Predictions of a model fitted to DFT (not calculations)

Formula & Symmetry & System & Functional & Remark & Result \\
\hline
CaBiFeB2O7 & Cmm2 & - & ML-r²SCAN & - & mean electron effective mass 24.0 m_e \\
F in Rh at 450 K & - & - & ML-r²SCAN & - & free energy of segregation to grain boundaries -1.43 eV \\
junction between β-Al1.25In0.25Ga0.5O3 and β-Ga1.25Al0.75O3, pseudomorphic on β-Al0.25Ga1.75O3(010) & - & - & an ML model of a dielectric-dependent hybrid + SOC & this method failed a lab check & hole barrier from the first layer into the second -0.17 eV \\
junction between ZnTe0.125S0.875 and Ga0.5625In0.4375P, pseudomorphic on In0.25Al0.75As(001) & - & - & ML-HSE06 + SOC & this method failed a lab check & electron barrier from the first layer into the second -0.01 eV \\
ErH2 on diamond(111) & - & - & ML-r2SCAN with HSE06 band edges & this method failed a lab check; 4f levels left out & electron barrier 4.31 eV \\
Ag2BeSiTe4 & No. 82 & missing Te atom, at the chemical potential limit most favorable to the defect & ML-r2SCAN+rVV10 with HSE06 band edges & further charges may be stable & formation energy with Fermi level in mid gap 2.02 eV \\
KCuFe2S4 & No. 146 & - & ML-r2SCAN+rVV10 & - & mean lattice thermal conductivity with one isotope of each element at 300 K by the Boltzmann equation in r2SCAN 1.07 W/(m K) \\
Zr2Ag/AlSb(110) contact & - & - & ML-r2SCAN with HSE06 band edges & this method failed a lab check & electron barrier 0.78 eV \\
SrSnC & No. 14 & (010) surface & ML-r²SCAN & - & surface energy 0.57 J/m2 \\
SrTiO3(100) [Pm-3m] on top of GdGaO3(100) [Pnma] & - & - & ML-r2SCAN+rVV10 with HSE06 band edges & 4f levels left out & valence offset (film less substrate) 0.73 eV \\
Fe(100)/1L ZrNCl junction & - & - & ML-r2SCAN+rVV10 with HSE06 band edges & this method failed a lab check & electron barrier -0.09 eV \\
InGaSn2S5 & Cmc21 & - & ML-r2SCAN+rVV10 & - & bulk modulus 34.0 GPa \\
crystalline W3Ta deposited on HfO2, interfacial oxygen 4.5 nm⁻² & - & - & ML-r²SCAN & a learned potential made the glass & unrelaxed work of separation 3.35 J/m² \\
amorphous Si–Te–S (15 at.% Si, 52 at.% Te and 33 at.% S) & - & - & ML-r2SCAN with HSE06's shift & a learned potential made the glass; this method failed a lab check & estimated Tauc gap 0.76 eV \\
Ni2Ir & No. 140 & (321) surface & ML-r²SCAN & - & work function 4.97 eV \\
Ba6Si2OS & P21/c & (001) surface & ML-r²SCAN & - & ionization energy 1.92 eV \\
La3NiFe3 & No. 63 & - & ML-r²SCAN & - & bulk modulus 54 GPa \\
CeGdTa2O6 & No. 42 & - & ML-HSE06 & - & estimated band gap 1.78 eV \\
SrCO3(001) [Pnma] deposited on Na2Te(111) [Fm-3m] & - & - & ML-r2SCAN+rVV10 & this method failed a lab check & work of separation 0.62 J/m² \\
CaCuScSe3 & No. 11 & (001) surface & ML-r²SCAN & - & ionization energy 5.11 eV \\
amorphous Zr–Se–S (43 at.% Zr, 14 at.% Se and 43 at.% S) & - & - & ML-r2SCAN+rVV10 & a learned potential made the glass & density 5.05 g/cm³ \\
junction between PbSnO3 and AgNbO3, pseudomorphic on SrTiO3(001) & - & - & an ML model of a dielectric-dependent hybrid + SOC & this method failed a lab check & hole barrier from the first layer into the second -0.27 eV \\
α-lanthanum metaborate & - & - & ML-r2SCAN+rVV10 & - & shear modulus 58 GPa \\
GaN/In0.7Ba0.3O1.35 interface & - & - & ML-r2SCAN with hybrid band edges & a learned potential made the glass; this method failed a lab check & electron barrier -0.82 eV \\
ScNbO4 (scandium niobate) & No. 88 & Mn-on-Nb substitution & ML-r2SCAN with HSE06 band edges & further charges may be stable & transition level above valence band (+1/0) 1.30 eV \\
La5Cu & No. 35 & - & ML-r²SCAN & - & plasma frequency 2.47 eV \\
BaSr5Sn4 & P4/mmm & - & ML-r²SCAN & - & plasma frequency 3.24 eV \\
junction between Cd0.9375Zn0.0625Te and In0.375Al0.625As0.625Sb0.375, pseudomorphic on Zn0.5625Cd0.4375Te(001) & - & - & ML-HSE06 + SOC & this method failed a lab check & hole barrier from the first layer into the second -0.19 eV \\
amorphous Si–S (34 at.% Si and 66 at.% S) & - & - & ML-HSE06 & a learned potential made the glass & estimated gap without tail states 3.81 eV \\
junction between Sn0.125Ge0.875 and Ga0.875Al0.125As, pseudomorphic on Ge(110) & - & - & ML-HSE06 + SOC & this method failed a lab check & electron barrier from the first layer into the second 0.26 eV \\
ScCr12BP4Ru & Fm-3m & - & ML-r²SCAN & - & phonon-limited resistivity at 300 K 111 μΩ cm \\
ZrB2/GaN(10-10) contact & - & - & ML-r2SCAN with HSE06 band edges & this method failed a lab check & electron barrier 0.86 eV \\